ML-HSE06 hybrid DFT predicts that interstitial N in CaCN2 (space group R-3m) (remark: further charges may be stable) has a transition level above valence band (0/-1) of 2.28 eV.

ML-r2SCAN+rVV10 gives Ba3PtGa (space group P21/m) a formation energy of -0.52 eV/atom.